Estimates for ideal, clean interfaces

orthorhombic HfSi2(010) with a cubic BaNbO3(100) overlayer
functional: ML-r2SCAN+rVV10
work of separation: 2.24 J m-2

trigonal SrZn2P2(0001) with a rhombohedral NaYS2(0001) overlayer
functional: ML-r2SCAN+rVV10
work of separation: 0.75 J m-2